Within ML-DFT (r2SCAN), an amorphous SiO₂/HfO₂ gate stack with 50% In–50% Sc oxide dipole layer (remark: a learned potential made the glass; this method failed a lab check; the HfO2 is largely crystalline) is found to have a shift in threshold voltage of -0.121 V. Within ML-DFT (r2SCAN), an amorphous SiO₂/HfO₂ gate stack with 75% Zr–25% V oxide dipole layer (remark: a learned potential made the glass; this method failed a lab check; the HfO2 is largely crystalline) is found to have a shift in threshold voltage of -0.144 V. Within ML-DFT (r2SCAN), an amorphous SiO₂/HfO₂ gate stack with 75% V–25% Mg oxide dipole layer (remark: a learned potential made the glass; this method failed a lab check; the HfO2 is largely crystalline) is found to have a shift in threshold voltage of -0.198 V. an amorphous SiO₂/HfO₂ gate stack with 75% Te–25% Lu oxide dipole layer was studied in ML-DFT (r2SCAN) (remark: a learned potential made the glass; this method failed a lab check; the HfO2 is largely crystalline), where its shift in threshold voltage equals -0.676 V. an amorphous SiO₂/HfO₂ gate stack with 75% Lu–25% Sc oxide dipole layer was studied in ML-DFT (r2SCAN) (remark: a learned potential made the glass; this method failed a lab check; the HfO2 is largely crystalline), where its shift in threshold voltage equals -0.216 V. Within ML-DFT (r2SCAN), amorphous SiO₂/HfO₂ with a dipole layer of Be oxide (3.6×10¹⁴ cations/cm²) (remark: a learned potential made the glass; this method failed a lab check; the HfO2 is largely crystalline) is found to have a shift in threshold voltage of 0.054 V. an amorphous SiO₂/HfO₂ gate stack with 50% Ac–50% Ge oxide dipole layer was studied in ML-DFT (r2SCAN) (remark: a learned potential made the glass; this method failed a lab check; the HfO2 is largely crystalline), where its shift in threshold voltage equals -0.412 V. Within ML-DFT (r2SCAN), an amorphous SiO₂/HfO₂ gate stack with 75% Mg–25% Bi oxide dipole layer (remark: a learned potential made the glass; this method failed a lab check; the HfO2 is largely crystalline) is found to have a shift in threshold voltage of -0.520 V. an amorphous SiO₂/HfO₂ gate stack with 75% Bi–25% Be oxide dipole layer was studied in ML-DFT (r2SCAN) (remark: a learned potential made the glass; this method failed a lab check; the HfO2 is largely crystalline), where its shift in threshold voltage equals -0.615 V. an amorphous SiO₂/HfO₂ gate stack with 75% Cs–25% Pm oxide dipole layer was studied in ML-DFT (r2SCAN) (remark: a learned potential made the glass; this method failed a lab check; the HfO2 is largely crystalline), where its shift in threshold voltage equals -1.821 V. Within ML-DFT (r2SCAN), an amorphous SiO₂/HfO₂ gate stack with 75% U–25% La oxide dipole layer (remark: a learned potential made the glass; this method failed a lab check; the HfO2 is largely crystalline) is found to have a shift in threshold voltage of -0.266 V. Within ML-DFT (r2SCAN), an amorphous SiO₂/HfO₂ gate stack with 75% Y–25% Be oxide dipole layer (remark: a learned potential made the glass; this method failed a lab check; the HfO2 is largely crystalline) is found to have a shift in threshold voltage of -0.304 V.